Estimates from a network trained on simulations for real and hypothetical materials (not calculations).

crystal	symmetry	case	functional	result
La₂AgInSe₅	Pnma, #62	-	ML-DFT-r2SCAN	band gap E_g neglecting spin-orbit coupling (r2SCAN) 1.15 eV
Mo₂Sb₃	I4/mmm, #139	-	ML-DFT-r2SCAN	Ranganathan–Ostoja-Starzewski anisotropy index 0.40
ordered Li₁.₅K₀.₅O	Ibam, #72	-	ML-DFT-r2SCAN	sub-bandgap reflectance 0.0636
BiPd3S6	Cmmm	-	ML-DFT-r2SCAN	N(E_F) 0.349 per eV per atom
Cu2CdGeTeS3	Cm	neutral Ge vacancy, Ge-rich	ML-DFT-r2SCAN	formation energy before relaxation 3.55 eV
TlKAg₂Br₄	I222, #23	-	ML-r²SCAN+rVV10	electron effective mass along c 0.80 m0
MnAu3Sn4	P3m1	-	ML-DFT-r2SCAN	total solar absorptance of an opaque surface 26.6 %
Mn₃Fe₃(AsO₄)₄	P1̄, #2	-	ML-DFT-r2SCAN	atomization energy per atom 4.72 eV atom⁻¹